Estimated by a model fitted to DFT

When Pd3Sn (110) grown on Nb3B4 (001) is calculated with ML-estimated r²SCAN+rVV10, the work of separation W_sep is 4.1 J m⁻². When MnPt (001) grown on Ta2B (001) is calculated with ML-estimated r²SCAN+rVV10, the work of separation W_sep is 4.9 J m⁻². When Mo(110) on CaTiO3(100) (orthorhombic perovskite structure) is calculated with ML-estimated r²SCAN+rVV10 (remark: this method failed a lab check: a work of adhesion's change between two substrates), the work of separation W_sep is 2 J m⁻². We ran ML-estimated r²SCAN+rVV10 on TiAlN2 (110) [rock salt (100)] grown on Au (111) and found that its work of separation W_sep is 1.7 J m⁻². When Ba3TiS5 (001) grown on Ar (100) is calculated with ML-estimated r²SCAN+rVV10, the work of separation W_sep is 0.1 J m⁻². When Mn2Au (110) grown on MgAg (111) is calculated with ML-estimated r²SCAN+rVV10, the work of separation W_sep is 2.1 J m⁻². We ran ML-estimated r²SCAN+rVV10 on a Rh (001) coating on rutile-type GeO2 (101) (remark: this method failed a lab check: a work of adhesion's change between two substrates) and found that its work of separation W_sep is 2.2 J m⁻². We ran ML-estimated r²SCAN+rVV10 on BaZnO2 (01-12) grown on SiSe2 (010) and found that its work of separation W_sep is 0.5 J m⁻².